About these data: all values are estimated by a machine-learned model of the named method and are neither calculated nor measured. Some random noise has been added.

According to estimated HSE06, the association energy (positive means attraction) for neutral defects for a nearest-neighbor Ti_i–Ge_Zn pair in zinc telluride equals about 1.1 eV.
What does estimated r²SCAN+rVV10 give for the relaxed work of adhesion of an overlayer of Pd(001) on CdF2(111) with an amount of N equivalent to 1/2 ML at the buried interface (remark: this method failed a lab check: a work of adhesion's change between two substrates)? 0.7 J m⁻².
The estimated HSE06 functional places the pairing energy (neutral pair from neutral constituents, energy released on pairing) for La on Zn's site next to interstitial B in ZnTe (F-43m) at 1.2 eV.
[estimated r²SCAN] The interfacial segregation energy for a single Ni interstitial at an interface site in the WB/Si(001) stack (remark: an idealized interface) is about -2.0 eV.
When N at a site normally held by Si at the junction of ZrMo2 and SiGe(001) (remark: an idealized interface) is treated with estimated r²SCAN, the bulk-to-interface transfer energy (dopant energy at the best interface site minus that in the semiconductor) is about -3.0 eV.
According to estimated HSE06, the E_bind (neutral defects, positive means attraction) for Pt in an interstitial position next to Pt in an interstitial position in diamond cubic elemental silicon equals 1.0 eV.
Q: What is the estimated HSE06 Eb (positive = bound) for neutral pair from neutral constituents for Pd on In's site next to Si on P's site in zinc-blende InP (F-43m)? A: about 0.69 eV.
Within the estimated r²SCAN+rVV10 approximation, the relaxed work of separation (cost per unit area of detaching the film, with the impurity on the more favourable face) for a film of W(110) on tetragonal zirconia-type ZrO2(101) with 1/3 ML of H at the interface (remark: this method failed a lab check: a work of adhesion's change between two substrates) takes the value 1.5 J m⁻².
Within estimated HSE06, the pairing energy (neutral defects, positive if bound) for Br on the Se site complexed with a vanadium interstitial in 2H-WSe2 (P63/mmc, #194) comes to 0.90 eV.
For the segregation energy (energy change on moving the dopant from inside the semiconductor to its most stable interface site) of the Bi_Ge substitutional defect sitting between the Ga2O3 film and the Ge(001) surface (remark: an idealized interface; a learned potential made the glass), estimated r²SCAN yields -0.6 eV.
In the estimated HSE06 description of W on In's site next to interstitial Ta in CuAu-I ordered InGaAs2 (P-4m2, an ordered alloy), the complex binding energy (> 0 is attractive) for neutral defects is 1.4 eV.
Based on estimated HSE06, the binding energy of the complex (neutral pair from neutral constituents, positive = bound) for the P-Pt pair (P_Ge–Pt_Si) in zinc-blende SiGe (No. 216, ordered alloy) is estimated at about 2.0 eV.
The entry for the Nb–Ta complex (Nb_{Si}–Taᵢ) in zinc blende SiGe (chemically ordered alloy) records the estimated HSE06 binding energy (positive if they attract) (between neutral defects) as about 1.8 eV.
